Neither calculated nor measured, every value below is a machine-learned model's estimate of what the named method would find. Some random noise has been added.

Within ML-estimated HSE06, the defect-pair binding energy for a pair of adjacent defects in tetragonal SrTiO3 comprising a single S atom replacing O and a vacancy on the Ti sublattice (remark: all defects neutral) comes to 2.7 eV.
Question: For the 1NN complex of substitutional Ru on the Ti site with a single Al atom replacing Ti in rutile TiO2, what is the binding energy (drop in energy from two distant neutral defects to one neutral pair) in ML-estimated HSE06? Answer: about 0.6 eV.
The ML-estimated HSE06 result for the pair binding energy (energy of the isolated neutral defects minus that of the neutral pair) of the Ta_Ti substitutional defect and Si occupying one O site on neighbouring sites in rutile TiO2 is 0.00 eV.
Entry for Cl at a site normally held by O adjacent to Bi substituting for O in bixbyite In2O3 (remark: all defects neutral): ML-estimated HSE06 defect-pair binding energy = 1.2 eV.
